Surrogate-model predictions

At the ML-predicted DFT-HSE06 level, an Ag–Ti defect pair (Ag_Hf–Ti_Hf) in baddeleyite-type hafnia (remark: shallow levels aren't counted) shows a (3−/4−) CTL above the VBM of 4.57 eV.
At the estimated DFT-HSE06 level, a Cr–H defect pair (Cr_i–H_i) in alpha-aluminum oxide shows an E_bind (positive if bound) for (Cr_i–H_i)′ from Cr_i× + H_i′ of 0.84 eV.